{"compound": "rhombohedral K2RuTe3O12", "space_group": "No. 166", "system": "V_O, in the growth that favours it most", "method": "ML-r2SCAN+rVV10 with HSE06 band edges", "remark": "further charges may be stable", "defect formation energy ΔHD,q (q = +2, EF = EV) [eV]": -0.6}
{"compound": "orthorhombic KCuZrTe3", "space_group": "No. 63", "method": "ML-r2SCAN shifted to the HSE06 gap", "refractive index at a wavelength of 589 nm": 3.5}
{"compound": "(100)-oriented tetragonal NpBe4 surface", "space_group": "No. 127", "method": "ML-r2SCAN meta-GGA", "scalar surface stress ½ Tr f (positive if tensile) [N/m]": 1.0}
{"compound": "hexagonal Mo2GaC (0001) on top of cubic Si (110), coincidence cell 2", "method": "ML-r2SCAN+rVV10", "shortest distance across the interface [Å]": 2.4}
{"compound": "orthorhombic Rb5NbS4Cl2", "space_group": "No. 38", "method": "ML-r2SCAN+rVV10 shifted to the HSE06 gap", "589 nm absorption coefficient due to k-conserving transitions [per μm]": 0}
{"compound": "orthorhombic Ti4IrCl3", "space_group": "No. 25", "method": "ML-r2SCAN meta-GGA", "opaque-surface solar absorptance α_sol [%]": 54}
{"compound": "Ba2Sr4Ca3Sn3N3", "space_group": "P4/mmm", "method": "ML-r2SCAN+rVV10", "lowest plasmon energy [eV]": 7}
{"compound": "orthorhombic InS (100) on top of B1 LiF (100)", "method": "ML-r2SCAN+rVV10", "interfacial dipole shift [eV]": 0.4}